Estimated by a model fitted to DFT

ML-estimated HSE06 predicts that a complex of one W atom in place of a host Hf atom and the O interstitial at nearest-neighbour separation in polar orthorhombic HfO2 [Pca21] has an association energy for W_Hf(-3) + O_i(-2) → W_Hf–O_i(-5) of -0.22 eV.
ML-estimated HSE06 gives Re on the Zr sublattice next to Nb at a site normally held by Zr in monoclinic ZrO2 [P21/c] a stabilization energy of the pair in Nb_Zr(+1) + Re_Zr(+2) → Nb_Zr–Re_Zr(+3) of -0.21 eV.
ML-predicted HSE06 gives I occupying one N site with Ti occupying one Si site as its nearest neighbour in β-Si3N4 a neutral-state association energy of 1.92 eV.
estimated HSE06 gives Fe substituting for Al paired with Zn on the Al site in α-Al2O3 [R-3c] an energy lowering upon pairing, Fe_Al(+1) + Zn_Al(-1) → Fe_Al–Zn_Al(0) of 0.69 eV.
surrogate HSE06 predicts that the Sb-on-Ga substitution directly beside a single B atom replacing Ga in wurtzite GaN has a E_B (neutral) of 0.23 eV.
surrogate HSE06 predicts that the Be_B-Mn_B pair in cubic BN has a binding energy of the +1 complex of 1.55 eV.
ML-HSE06 gives the Si_C-Li_i complex in 4H-SiC [P63mc] a binding energy (positive if they attract) (Si_C(0) + Li_i(-1) → Si_C–Li_i(-1)) of 0.52 eV.
surrogate HSE06 gives a vacant Si site next to a Cr atom at an interstitial site in silicon a complex binding energy, v_Si(0) + Cr_i(+1) → v_Si–Cr_i(+1) of 2 eV.